A machine-learned model estimated all of the following values to approximate the stated functional; they are not calculations or measurements. Some random noise has been added.

The Eb (neutral pair from neutral constituents, positive means attraction) obtained with estimated HSE06 for a Se_N-Pt_Si pair in β-silicon nitride (P63/m, No. 176) is about 6.30 eV.
Note that the estimated HSE06 E_bind (neutral defects, positive if bound) for Hf on Cd's site next to interstitial H in zinc-blende CdTe (F-43m) is 1.59 eV.
In the estimated HSE06 description of calcium on the Mo sublattice paired with a single phosphorus atom replacing S at nearest-neighbour distance in ML MoS₂, the neutral-pair binding energy is 0.4 eV.
The estimated HSE06 number for the binding energy (positive if they attract) (between neutral defects) of a pair made of an O interstitial and Zr replacing Zn (O_i–Zr_Zn) in cubic zinc telluride is 3.6 eV.
Turning to Ru on Sn's site next to interstitial O in rutile SnO2 (P42/mnm), the estimated HSE06 binding energy (positive if they attract) (between neutral defects) amounts to about 0.4 eV.
In the case of P on S's site next to interstitial Ag in zinc-blende ZnS (F-43m), the Eb (positive if bound) for neutral pair from neutral constituents from estimated HSE06 is 3.3 eV.
Within estimated HSE06, the complex binding energy (energy released on pairing) for neutral defects for interstitial Cr next to interstitial Cu in 3C-SiC (F-43m) comes to about 1.13 eV.
Using estimated HSE06, we find that the E<sub>b</sub> (neutral pair from neutral constituents, positive = bound) for the cobalt-scandium pair (Co<sub>Hf</sub>–Sc<sub>i</sub>) in HfO<sub>2</sub> (Pca2<sub>1</sub>, #29) is 7.44 eV.
Note on Ru_{Zr}–Feᵢ in monoclinic ZrO₂ (P2₁/c, #14): binding energy (positive if they attract) (between neutral defects) with estimated HSE06 is about 4.9 eV.
For interstitial N next to interstitial S in InGaZnO4 (P2/m, an ordered alloy), the estimated HSE06 association energy (energy released on pairing) for neutral pair from neutral constituents is about 3.2 eV.
For the association energy for neutral pair from neutral constituents (positive = bound) for the (Hf_i–F_i) defect complex in tetragonal SrTiO3, the estimated HSE06 value is 3.58 eV.
The short answer is that the estimated HSE06 binding energy (positive if they attract) (between neutral defects) for P on Si's site next to Y on Si's site in beta-Si3N4 (P63/m) is about 4.8 eV.
For scandium occupying one Mo site paired with an adsorbed boron atom at nearest-neighbour distance in ML MoSe₂ (remark: all defects neutral), the binding energy expected from estimated HSE06 is 2.0 eV.
Result for the (As_Hf–Cu_Zr) defect complex in ordered Hf0.5Zr0.5O2 (Pc, No. 7, ordered alloy phase), estimated HSE06 level, binding energy (positive if they attract) (between neutral defects): about 4.27 eV.
